Estimates, from a fitted model

# ML-estimated indentation hardness [HV]; ML-estimated volume per atom [Å³]; ML-estimated thermal expansion coefficient α [10⁻⁶ K⁻¹]
BaCaLu2Ag2Sn3 294 26.7 16.7
BaZr2AlC7 994 14.05 9.0
ZnSnTe3 160 32.3 11.8
Ti0.77Zr0.23B2 2604 8.94 6.8
Ir2Al 868 14.12 8.6
Y3Pt4 496 20.3 11.4
KTbSi0.4Ge0.6S4 260 24.7 17.2
SbTe2 (C2/m) 92 32.3 17.7
Yb21Ni8Sn7C12 (Fm-3m) 432 18.24 12.0
Eu2Ti7Si4Ge 879 18.02 10.4
Fe0.99O0.01P 854 11.69 11.7
Co2NiSi 515 10.78 12.1
AgHgSbS3 108 23.0 15.7
MgCo5 252 12.38 12.2
HoAl2Fe5 (I4/mmm) 773 14.27 12.2
AlGa2CoN4 1467 11.10 6.0
Ga4SiC4 1030 12.40 8.3
HfNb2 297 19.53 7.5
Er2Mn2Si3 820 17.03 11.7
Ti0.24V0.119Sb0.051Zr0.17Mn0.17Co0.17Fe0.08 771 14.97 10.0
AlAg3 189 16.51 18.9
CePAs3 410 22.2 12.8
CoFeSn 469 14.91 13.1
Y5Ni4 337 21.5 14.5